Estimated by a model fitted to DFT

Task: estimate the ML-r²SCAN+rVV10 result for the Fm-3m MgO(100)/I-42d CuPN2(101) interface.
Answer: work of separation 1.09 J/m²

Q: What does ML-r²SCAN+rVV10 give for Pt(001) in contact with Nb-terminated NbB2(0001) (remark: this method has passed no lab check, and failed one on pairs that react)?
A: The work of separation is 6.86 J/m².

Q: What does ML-r²SCAN+rVV10 give for the R-3 Ba2BiSbO6(11-20)/P4_2/nmc HfO2(101) interface?
A: The work of separation is 1.49 J/m².

Task: estimate the ML-r²SCAN+rVV10 result for the Fm-3m TiC(100)/I-42d CuInSe2(101) interface (remark: this method failed a lab check: work of separation).
Answer: work of separation 0.84 J/m²

Q: What does ML-r²SCAN+rVV10 give for the C2/m TaSb2(001)/F-43m YNiSb(110) interface (remark: this method failed a lab check: work of separation)?
A: The work of separation is 2.27 J/m².

Task: estimate the ML-r²SCAN+rVV10 result for the P4/nmm InBi(001)/Fm-3m Pt(100) interface.
Answer: work of separation 3.04 J/m²

Q: What does ML-r²SCAN+rVV10 give for the P4_2/n Zr3Si(100)/Pnma NaMgF3(010) interface (remark: this method failed a lab check: work of separation)?
A: The work of separation is 1.2 J/m².

Task: estimate the ML-r²SCAN+rVV10 result for Pnma Co2Si(001) on I4/m Ti5Te4(110).
Answer: work of separation 1.74 J/m²

Task: estimate the ML-r²SCAN+rVV10 result for P-3m1 CaCd2Sb2(0001) on P63/mmc SrCuAs(0001).
Answer: work of separation 1.25 J/m²

Task: estimate the ML-r²SCAN+rVV10 result for the Pm-3m YPt3(100)/Pm-3m ZrRh3(100) interface.
Answer: work of separation 5.75 J/m²

Q: What does ML-r²SCAN+rVV10 give for P63/mmc InSe(0001) on I41/a SrZnF4(101)?
A: The work of separation is 0.3 J/m².

Task: estimate the ML-r²SCAN+rVV10 result for the P-6m2 MoP(10-10)/Pbam Ti9Se2(100) interface.
Answer: work of separation 4.28 J/m²

Task: estimate the ML-r²SCAN+rVV10 result for the P6_3/mmc Ti(10-11)/I4/mmm Pt2Si(101) interface.
Answer: work of separation 4.2 J/m²

Task: estimate the ML-r²SCAN+rVV10 result for the Im-3m W(100)/P6_3/mmc Be(0001) interface.
Answer: work of separation 4.46 J/m²

Q: What does ML-r²SCAN+rVV10 give for the P6_3/mmc Ru(0001)/I4/mmm Ba2PbO4(110) interface (remark: this method failed a lab check: work of separation)?
A: The work of separation is 2.46 J/m².

Q: What does ML-r²SCAN+rVV10 give for Sn(100) in contact with rutile-type GeO2(101) (remark: this method failed a lab check: a work of adhesion's change between two substrates)?
A: The work of separation is 0.95 J/m².

Task: estimate the ML-r²SCAN+rVV10 result for I4/mmm TiH2(101) on Pnma BaCu2Se2(100) (remark: this method failed a lab check: work of separation).
Answer: work of separation 1.33 J/m²

Task: estimate the ML-r²SCAN+rVV10 result for Ni(001) in contact with MoN(10−11) (remark: this method has passed no lab check, and failed one on pairs that react).
Answer: work of separation 3.77 J/m²

Task: estimate the ML-r²SCAN+rVV10 result for Pm-3m TiIr3(111) on Pm-3m BaMoO3(111).
Answer: work of separation 4.12 J/m²

Q: What does ML-r²SCAN+rVV10 give for the P6_3/mmc Hf(0001)/Fm-3m BaTe(100) interface (remark: this method failed a lab check: work of separation)?
A: The work of separation is 1.1 J/m².

Task: estimate the ML-r²SCAN+rVV10 result for the I-43m Pd16S7(110)/F-43m YNiSb(110) interface (remark: this method failed a lab check: work of separation).
Answer: work of separation 2.82 J/m²

Q: What does ML-r²SCAN+rVV10 give for the Fd-3m LiGa(110)/Pnma Ni2Ge(001) interface?
A: The work of separation is 2.77 J/m².

Q: What does ML-r²SCAN+rVV10 give for the R-3 CrI3(0001)/R3m InSe(0001) interface?
A: The work of separation is 0.25 J/m².

Q: What does ML-r²SCAN+rVV10 give for the P4_2/mnm IrO2(101)/P2_12_12 Pd7Se4(010) interface?
A: The work of separation is 1.67 J/m².